## BaGe8Te18As6 [Fdd2]
ML-r²SCAN results
electronic permittivity by r2SCAN: 18.2